Estimates, from a fitted model

ML-estimated elastic constant C13 [GPa]
Ni0.15Ir0.85 is 224
Zn5Ni3O8 [R-3m] is 127
Y2Ni2Ge is 79
KYSO is 32.4
Mo5SbAs2 is 130
Tl6Sn2Te9H6S is 12.3
Y4N3 is 55
CaFeCoF7 is 49.5
As0.1P0.9 is 21.6
Zn0.5Mn0.5Re2O8 [P-3m1] is 34.5
SrFe2Ge2 [I4/mmm] is 46.4
F2 is 2.73
GaN0.99S0.01 is 102
KEuO2 [R-3m] is 32.8
Mo5GeZn2 is 135
HfCdCo2 is 114